Approximate values from a learned model for materials that may not exist (not first-principles results)

crystal & space group & case & theory & remark & ionization potential [eV] \\
\hline
MgNiMnO$_4$ & C2/c & (201) surface plane, from the bulk band edges & ML-r2SCAN+U & - & 5.7 \\
Ca$_3$Mn$_2$O$_8$ & R$\bar{3}$m & (10$\bar{1}$1) surface plane, from the bulk band edges & ML-r2SCAN+U & - & 4.5 \\
B1 aluminium nitride & - & (111) surface plane, from the bulk band edges & ML-r2SCAN meta-GGA & - & 5.1 \\
Sr2SmTaO6 & P21/c & (010) surface, from the bulk band edges & ML-r2SCAN meta-GGA & 4f levels left out & 6.2 \\
KPt$_2$S$_3$ & R$\bar{3}$m & (0001) surface plane, from the bulk band edges & ML-HSE06 hybrid DFT & - & 3.8 \\
Mg$_2$Cd$_2$ZnTe$_5$ & I$\bar{4}$m2 & (100) surface plane, from the bulk band edges & ML-HSE06 hybrid DFT & - & 5.9 \\
silver cobaltite & P6$_3$/mmc & (10$\bar{1}$0) surface plane, from the bulk band edges & ML-HSE06 hybrid DFT & - & 6.4 \\
ZnHfN$_2$ & P3m1 & (11$\bar{2}$0) surface plane, from the bulk band edges & ML-r2SCAN meta-GGA & - & 4.2 \\
Ag2PdCaF8 & P-1 & (100) surface, from the bulk band edges & ML-HSE06 hybrid DFT & - & 8.0 \\
caesium hydride & Fm$\bar{3}$m & (111) surface plane, from the bulk band edges & ML-HSE06 hybrid DFT & - & 3.2 \\
calcium tungsten oxide & P4$_2$/mmc & (101) surface plane, from the bulk band edges & ML-HSE06 hybrid DFT & - & 7.4 \\
W(PO$_4$)F & C2/c & (130) surface plane, from the bulk band edges & ML-HSE06 hybrid DFT & - & 7.7 \\
Sr6SiO8 & P63mc & (11-20) surface, from the bulk band edges & ML-HSE06 hybrid DFT & - & 3.7 \\
InSi$_3$N$_5$ & Pna2$_1$ & (100) surface plane, from the bulk band edges & ML-HSE06 hybrid DFT & - & 6.8 \\
KSbSe$_2$ & R$\bar{3}$m & (0001) surface plane, from the bulk band edges & ML-HSE06 hybrid DFT & - & 2.3 \\
MgTeS$_4$ & C2/m & (110) surface plane, from the bulk band edges & ML-r2SCAN meta-GGA & - & 5.7 \\